Approximate values from a learned model for known or invented materials (not simulated directly):

With ML-BEEF-vdW, on RPBE's structures, we obtain for a (0001) slab of zirconium tin carbide (Zr$_2$SnC) (space group P6$_3$/mmc, hexagonal) an E$_{ads}$ of CO (BEEF-vdW) of -2.85 eV.
Calculations on the Mg$_6$Ni$_3$Au$_2$InSb$_3$Te$_6$(0001) surface (space group P3m1, trigonal) with ML-RPBE yield a RPBE-calculated hydrogen adsorption energy ΔE_H* of 0.03 eV.
Calculations on the Sn$_5$TeO$_{13}$(001) surface (space group P2/m, monoclinic) with an ML model of the study of adsorption in HSE06+D4 (starting from r2SCAN's structures) yield a CH$_3$ adsorption energy (HSE06+D4) of -0.13 eV.
With an ML model of the study of adsorption in HSE06+D4 (starting from r2SCAN's structures), we obtain for the intermetallic Hf$_5$Mn$_4$Ag(111) surface (space group P4/mmm, tetragonal) a chlorine adsorption energy E$_{ads}$ at the HSE06-D4 level of -2.82 eV.